Estimated by a model fitted to DFT

compound; theory; remark; W_sep [J/m^2]
film of Li(110) on RuB₂(210); ML-r2SCAN+rVV10; this method has passed no lab check, and failed one on pairs that react; 2.7
monoclinic TaSe₃(101̄) on top of cubic Pt(111); ML-r2SCAN+rVV10; -; 1.05